Properties predicted by machine learning for possibly hypothetical materials

[ML-DFT-HSE06] C8H5KO4 [Pca21, no. 29]: high-frequency relative permittivity = 2.61
[ML-DFT-r2SCAN] Sr3Si2Ge3O13 [P63/m, no. 176]: high-frequency relative permittivity = 2.94
[ML-r2SCANh] Ca3MoO6 [R3, no. 146]: high-frequency relative permittivity = 3.95
[ML-DFT-r2SCAN] Ca2C [Fm-3m, no. 225]: high-frequency dielectric constant ε∞ (r2SCAN) = 8.3
[ML-DFT-HSE06] Rb2CrF8 [P-1, no. 2]: high-frequency relative permittivity = 2.43
[ML-r2SCAN+U+rVV10 and HSE06] Mn3V4NiF16 [I41md, no. 109]: high-frequency relative permittivity = 2.49
[ML-DFT-r2SCAN] Li4Ag2Te3 [Cc, no. 9]: high-frequency relative permittivity = 6.63
[ML-r2SCAN0] CuGeSiO5 [Cmmm, no. 65]: high-frequency relative permittivity = 3.12
[ML-r2SCAN and PBEsol+U] FeCu2SnSe2S2 [P21]: high-frequency relative permittivity = 14.0
[ML-DFT-r2SCAN] CaGe2O5 [R-3c]: high-frequency relative permittivity = 3.56
[ML-DFT-r2SCAN] C11H16N2O4S [P21, no. 4]: high-frequency dielectric constant ε∞ (r2SCAN) = 2.60
[ML-DFT-HSE06] K3ScNp2O9 [P1, no. 1]: high-frequency relative permittivity = 3.93
[ML-DFT-HSE06] GaAlP2 [I4/mmm, no. 139]: high-frequency relative permittivity = 8.4
[ML-DFT-r2SCAN] LaZnAgTeF4 [P-1, no. 2]: high-frequency relative permittivity = 4.86
[ML-HSE06, on the structure from r2SCAN] BaSrH4O2 [P21, no. 4]: high-frequency relative permittivity = 3.04
[ML-r2SCAN+U and HSE06] Y2InSbO7 [Imma, no. 74]: high-frequency relative permittivity = 3.81
[ML-DFT-HSE06] Ba2Ti3O8 [C2/m, no. 12]: high-frequency relative permittivity = 4.12
[ML-DFT-HSE06] CdPoO3 [R3c, no. 161]: high-frequency relative permittivity = 5.00
[ML-DFT-r2SCAN] CuHg2AlTe4 [Pmn21, no. 31]: high-frequency dielectric constant ε∞ (r2SCAN) = 11.0
[ML-HSE06, on the structure from r2SCAN] Li2MoO4 [P2/c, no. 13]: high-frequency dielectric constant (HSE06) = 3.74
[ML-DFT-r2SCAN] K2ZnZrSe4 [P21/c, no. 14]: high-frequency relative permittivity = 5.09
[ML-DFT-HSE06] Ag2SnGeS4 [Pmn21]: high-frequency relative permittivity = 7.15
[ML-DFT-r2SCAN] Na2MoO4 [Fd-3m]: high-frequency relative permittivity = 2.84
[ML-DFT-HSE06] CdCoP2O7 [P1, no. 1]: high-frequency relative permittivity = 2.98
[ML-DFT-HSE06] Ba3InP3 [P1, no. 1]: high-frequency relative permittivity = 7.84
[ML-DFT-r2SCAN] Sr5As3F [I4/mcm, no. 140]: high-frequency relative permittivity = 7.43
[ML-DFT-r2SCAN] LaSc3O6 [Ia-3, no. 206]: high-frequency relative permittivity = 4.36
[ML-r2SCAN and r2SCAN+rVV10] FeV2S6 [Cm, no. 8]: high-frequency relative permittivity = 15.5
[ML-DFT-HSE06] Hf7MoO16 [P1, no. 1]: high-frequency relative permittivity = 4.61
[ML-r2SCANh] Tl2TeS2 [I41md]: high-frequency relative permittivity = 7.33
[ML-DFT-r2SCAN] LiSi2As3 [Cc, no. 9]: high-frequency dielectric constant ε∞ (r2SCAN) = 10.4
[ML-DFT-r2SCAN] NaGeS2 [P2/m, no. 10]: high-frequency dielectric constant ε∞ (r2SCAN) = 4.76